crystal; space group; case; functional; remark; result
GeIn4S7; P21/m, No. 11; In self-interstitial (In_i), in the growth that favours it most; ML-r2SCAN+rVV10 with HSE06 band edges; further charges may be stable; formation energy for EF in the middle of the band gap 0.25 eV
Ga3BAs4; I-42m, No. 121; H interstitial (H_i); an ML model of the study of a defect (r2SCAN+rVV10, against HSE06's band edges); further charges may be stable; formation energy of the defect with the Fermi level at mid-gap, under growth conditions that favour it 1.81 eV
Be2Ge2As3P; C2, No. 5; Te dopant on an As site (TeAs), in the growth that favours it most; ML-r2SCAN with HSE06 band edges; further charges may be stable; formation energy for EF in the middle of the band gap 1.22 eV
GaAlAs2; R3m; As on Ga's site, in the growth that favours it most; ML-r2SCAN+rVV10 with HSE06 band edges; further charges may be stable; formation energy for EF in the middle of the band gap 1.61 eV
ZnGeO3; R-3, No. 148; Al dopant on an O site (AlO), in the growth that favours it most; ML-r2SCAN with HSE06 band edges; further charges may be stable; formation energy for EF in the middle of the band gap 3.10 eV
CaSc2O4; Cmcm, No. 63; Fe dopant on a Sc site (FeSc), in the growth that favours it most; ML-r2SCAN with HSE06 band edges; further charges may be stable; formation energy for EF in the middle of the band gap 0.47 eV
Ga2SiS; I-42d, No. 122; Nb dopant on a Ga site (NbGa), in the growth that favours it most; ML-r2SCAN with HSE06 band edges; further charges may be stable; formation energy for EF in the middle of the band gap 3.45 eV
NiSn3P2Se6S6; P-1, No. 2; N dopant on a S site (NS), in the growth that favours it most; ML-r2SCAN+rVV10 with HSE06 band edges; further charges may be stable; formation energy for EF in the middle of the band gap 2.31 eV
Cu2HgSiTe3S; Cm, No. 8; In interstitial (In_i), in the growth that favours it most; ML-r2SCAN+rVV10 with HSE06 band edges; further charges may be stable; formation energy for EF in the middle of the band gap 2.22 eV
alpha-Bi2Ti4O11; -; Nb dopant on a Ti site (NbTi), in the growth that favours it most; ML-r2SCAN with HSE06 band edges; further charges may be stable; formation energy for EF in the middle of the band gap 0.00 eV
Ba5Ge2N6; C2/c, No. 15; Te dopant on a Ge site (TeGe); an ML model of the study of a defect (r2SCAN, against HSE06's band edges); further charges may be stable; formation energy of the defect with the Fermi level at mid-gap, under growth conditions that favour it 3.21 eV
CdSe; F-43m, No. 216; H interstitial (H_i), in the growth that favours it most; ML-r2SCAN with HSE06 band edges; further charges may be stable; formation energy for EF in the middle of the band gap 1.34 eV
CaNb2O4; Pbcm, No. 57; N dopant on an O site (NO), in the growth that favours it most; ML-r2SCAN with HSE06 band edges; further charges may be stable; formation energy for EF in the middle of the band gap 0.11 eV
Sr4SnO6; R-3c; Gd on Sr's site, in the growth that favours it most; ML-r2SCAN with HSE06 band edges; further charges may be stable; formation energy for EF in the middle of the band gap -0.38 eV
Sr2Hf2TiBrN5; Pna21, No. 33; La dopant on a Sr site (LaSr), in the growth that favours it most; ML-r2SCAN with HSE06 band edges; further charges may be stable; formation energy for EF in the middle of the band gap -0.79 eV
ZnAlPSe; R3m, No. 160; In dopant on a Zn site (InZn), in the growth that favours it most; ML-r2SCAN with HSE06 band edges; further charges may be stable; formation energy for EF in the middle of the band gap 0.39 eV
Tb3ONSe2; C2/m; F on O's site, in the growth that favours it most; ML-r2SCAN with HSE06 band edges; further charges may be stable; formation energy for EF in the middle of the band gap -1.00 eV
TlIr2Se3; P-3m1, No. 164; P dopant on a Se site (PSe), in the growth that favours it most; ML-r2SCAN with HSE06 band edges; further charges may be stable; formation energy for EF in the middle of the band gap 0.67 eV
TeO2; Pbca, No. 61; Nb dopant on a Te site (NbTe), in the growth that favours it most; ML-r2SCAN+rVV10 with HSE06 band edges; further charges may be stable; formation energy for EF in the middle of the band gap 1.83 eV
CsK2Rb3Bi6; P21, No. 4; H interstitial (H_i), in the growth that favours it most; ML-r2SCAN with HSE06 band edges; further charges may be stable; formation energy for EF in the middle of the band gap 1.03 eV
GeMoO5; Pbcn, No. 60; O self-interstitial (O_i), in the growth that favours it most; ML-r2SCAN with HSE06 band edges; further charges may be stable; formation energy for EF in the middle of the band gap 2.99 eV
B3 MgS; -; P dopant on a S site (PS), in the growth that favours it most; ML-r2SCAN with HSE06 band edges; further charges may be stable; formation energy for EF in the middle of the band gap 1.57 eV
zincblende BN; -; C dopant on a N site (CN); an ML model of the study of a defect (r2SCAN, against HSE06's band edges, with one trapped carrier's self-interaction removed); further charges may be stable; formation energy of the defect with the Fermi level at mid-gap, under growth conditions that favour it 0.65 eV
B; R-3m, No. 166; Mo interstitial (Mo_i), in the growth that favours it most; ML-r2SCAN with HSE06 band edges; further charges may be stable; formation energy for EF in the middle of the band gap 5.46 eV